Output of a DFT surrogate for known or invented materials (not simulated directly)

Calculations on GdBi3Fe4O12 (space group Pm) with ML-r2SCAN+U yield a minimum lattice thermal conductivity κ_min of 1.2 W m⁻¹ K⁻¹.

Calculations on CaAg6P2 (space group P4/mmm) with ML-r²SCAN yield a hydrostatic bulk modulus of 84 GPa.